Surrogate-model predictions

SiC [F-43m], +1 state of Re_Si bound to a nearest-neighbour Si vacancy, 3C
functional: estimated HSE06
energy barrier for diffusion (excluding formation): 5.95 eV